an ML model of a learned potential gives a-Si₀.₇₉Sr₀.₁₄Y₀.₀₇Ox a volumetric mass density of 2.74 g/cc.

ML-r2SCAN gives the (001) surface of Tm2Pt (Pnma) a work function of 2.89 eV.

an ML model of the study of a defect (r2SCAN, against HSE06's band edges) gives interstitial Cu in TiTa2O7 (Pnna) (remark: further charges may be stable) an E_f(defect) at EF = (EV + EC)/2 for the most favorable chemical potentials of -0.52 eV.

ML-r2SCAN+rVV10 with HSE06 band edges predicts that a monoclinic Ga₄GeO₈ (20-1)/TiO₂ (100) (P4₂/mnm) stack has a valence-band offset (Ga₄GeO₈ minus TiO₂) of -0.78 eV.

ML-r2SCAN predicts that K on GaN(10-10) has a γ_int of 1.45 J m⁻².

ML-r2SCAN predicts that a V_O× center in Ba₅O₁₃Ru₂Sc₂ (Cmcm, orthorhombic) (oxygen-rich environment) has a formation energy E_f of 3.52 eV.

ML-r2SCAN+rVV10 with HSE06 band edges predicts that a W (110)/LaOBr (001) stack has a Schottky barrier Φn of 1.36 eV.

ML-r2SCAN+rVV10 predicts that Bi₅La₅Pt₄Sb₅Sr₅ (Amm2, orthorhombic) has a compression modulus of 60 GPa.

ML-RPBE predicts that the (11-21) surface of GaPd₂ (P-62m, hexagonal) has a RPBE ΔE_ads(*C) of 3.34 eV.

ML-r2SCAN predicts that a dilute Al solute in Re (P63/mmc) has a heat of solution with respect to the pure elemental solute of -0.18 eV.

ML-r2SCAN+rVV10 predicts that ClF₂RbSn (Cm, monoclinic) has a hole effective mass of 2.11 mₑ.

ML-r2SCAN+rVV10 gives a-Si₀.₇₂B₀.₁₈La₀.₁O₁.₈₆ (remark: a learned potential made the glass) a per-atom formation energy of -2.97 eV/atom.

ML-HSE06+D3 gives La2Sc4Ge3Te7Se2 (Cm) a predicted electronic band gap of 0.29 eV.

ML-r2SCAN+rVV10 predicts that amorphous Al58Ti24P18 oxide (remark: a learned potential made the glass) has a volumetric mass density of 3.15 g/cc.

ML-r2SCAN gives O₈Si₃Sr₂ (P-1, triclinic) a static dielectric constant of 7.3.

ML-r2SCAN predicts that AlCu₈SiZr₁₀ (P4/mmm, tetragonal) has a compression modulus of 126 GPa.